Surrogate-model predictions

Compound	Theory	Remark	Result
Ba2ZrO4(001) grown on RuSi(100)	surrogate r2SCAN+rVV10	-	work of interfacial separation 1.06 J/m^2
Pm-3n W(110) on I-42m Cu2ZnSiTe4(110)	surrogate r2SCAN+rVV10	this method failed a lab check: work of separation	work of interfacial separation 2.54 J/m^2
V2AlC(0001) grown on Si2N2O(110)	surrogate r2SCAN+rVV10	this method failed a lab check: work of separation	work of interfacial separation 2.93 J/m^2
Pt3Sn(111) on NiGe(011) (MnP type)	surrogate r2SCAN+rVV10	this method has passed no lab check, and failed one on pairs that react	work of separation (WoS) 2.59 J/m^2